Crystal & Space group & Theory & Remark & Result \\
\hline
Ba2Sc2BeHg2Te8 & Cmc21 & ML-r²SCANh & - & ε(0) 17.6 \\
Cu$_3$Cd$_2$Zn(0001) surface & P6$_3$/mmc, hexagonal & ML-RPBE & - & RPBE adsorption energy of O 0.87 eV \\
Cu$_3$Sn(100) [Pmmn]/InNbO$_4$(010) [P2/c] Schottky contact & - & ML-r²SCAN+rVV10 with HSE06 band edges & this method failed a lab check & φ$_{Bn}$ 1.41 eV \\
Li8Pb3Ce4O15 & C2/m & ML-r²SCAN+U & - & formation energy per atom -2.52 eV/atom \\
TiB(001) [Pnma]/RbH(100) [Fm-3m] Schottky contact & - & ML-r²SCAN+rVV10 with HSE06 band edges & this method failed a lab check & φ$_{Bn}$ 0.23 eV \\
LuB$_{12}$H$_{12}$(1 0 1) surface & C2/c, monoclinic & ML-r²SCAN & - & IP 4.28 eV \\
OsTi/a-Al$_2$O$_3$ stack, with 2 O/nm² at the interface & - & ML-r²SCAN & a learned potential made the glass; this method failed a lab check & eWF 4.05 eV \\
Pca21 HfO2(100) on P-4m2 InGaSb2(100) [zincblende (110)] & - & ML-r²SCAN+rVV10 & this method failed a lab check & W$_{sep}$ 0.58 J/m^2 \\
ZnO(000-1)–Co interface & - & ML-r²SCAN with HSE06 band edges & this method failed a lab check & φ$_{Bn}$ -0.03 eV \\
Pt$_3$W/a-ZrO$_2$ stack, with 4.5 O/nm² at the interface & - & ML-r²SCAN & a learned potential made the glass & unrelaxed work of separation 2.91 J/m^2 \\
Sr2PtInO6 & Fm-3m & ML-r²SCAN & - & bulk elastic modulus 162 GPa \\
TiSi$_2$(010) [Cmcm]/Sr$_3$V$_2$O$_8$(0001) [R-3m] Schottky contact & - & ML-r²SCAN+rVV10 with HSE06 band edges & this method failed a lab check & φ$_{Bn}$ 0.55 eV \\